Estimated by a model fitted to DFT

According to ML-predicted HSE06 hybrid DFT, a Zn-on-Sr substitution neighboring a vanadium interstitial in antiferrodistortive strontium titanium oxide has a binding energy (positive if they attract) (Zn_Sr(-1) + vanadium_i(0) → Zn_Sr–vanadium_i(-1)) of 0.94 eV.

At the ML-estimated HSE06 level, the O_Ge-Sr_Si complex in SiGe, ordered as zinc blende (the real alloy is random) shows a fixed-charge binding energy (q = -2) of 2.34 eV.